At the ML-r2SCAN level, Y as a dilute alloying solute in fcc copper shows a heat of solution with respect to the pure elemental solute of 1.1 eV.
At the ML-r2SCAN level, a-Nb0.54Hf0.34La0.12O2.21 (remark: a learned potential made the glass) shows a total dielectric constant (electronic + ionic) of 21.